Sr₂AuSn (space group Amm2, #38) by ML-r²SCAN => mean interband ε2 from 800 to 2500 nm 15.4
SrCo7Sb2B2 (space group C2/m) by ML-r²SCAN => volume 13.5 Å³/atom
CuAl3TeS4 (space group P-1), interstitial Al, in the growth that favours it most by ML-r2SCAN+rVV10 with HSE06 band edges (remark: further charges may be stable) => formation energy with Fermi level at valence band top (charge +1) 2.23 eV
LaCu₂GaAl (space group P4/nmm, #129) by ML-r²SCAN => resistivity times mean free path 11.7 ×10⁻¹⁶ Ω m²
RaGd₂O₄ (space group Pnma, #62) by ML-r²SCAN => magnetisation 0.000 T
Al₁₆Ga₂₄Sb₅As₃₅ (space group P1, #1), (122̄) surface, from the bulk band edges by ML-r²SCAN => electron affinity 3.85 eV
Nb₂S (space group Pbcm, #57) by ML-r²SCAN => elastic constant (C33) 273 GPa
BaLa₂Ir₂H₁₂Te (space group C2/m, #12) by ML-r²SCAN => estimated gap slope with log volume -0.64 eV
Sc₂Hf₃Al (space group Cmmm, #65) by ML-r²SCAN (remark: probably metallic, and in good metals electrons carry most of the heat) => minimum lattice thermal conductivity 0.634 W/(m K)
C₃₄H₂₂F₆O₁₄W₄ (space group P1̄, #2) by ML-r2SCAN+rVV10 => hydrostatic bulk modulus 10 GPa
CrSGeO6 (space group P42nm) by ML-r2SCAN+U => gap slope with pressure 27 meV/GPa
C6H9Br2SN2 (space group P-1) by ML-r2SCAN+rVV10 => volume 11.7 Å³/atom
Ca₃Al₂P₄ (space group C2/c, #15) by ML-r²SCAN => estimated least direct gap slope with log volume 2.26 eV
cesium telluride (Cs₂Te) (space group Fm3̄m, #225) by ML-r2SCAN+rVV10 and r2SCAN => strongest infrared line 83 cm-1
Ni2AsTe6 (space group P-31m) by ML-r2SCAN+rVV10 => elastic constant (C13) 33 GPa
Ag₁₆In₁₅NiTe₂₄Se₈ (space group P1, #1) by ML-r2SCAN+rVV10 => magnetisation 0.005 T